Learned estimates of DFT results for possibly hypothetical materials (not calculations):

[ML-r2SCAN] La4MgO7 (P-1), (100) surface: surface energy per unit area = 0.83 J/m2
[ML-r2SCAN] TiNiCo2 (Cmcm), (221) surface: vacuum work function = 4.61 eV
[ML-HSE06] triclinic ZnGa2Te3S (P1): electronic dielectric constant = 7.75
[ML-r²SCAN+rVV10] RaSr3VGa2S9 (C2/c): effective hole mass = 7.9 m₀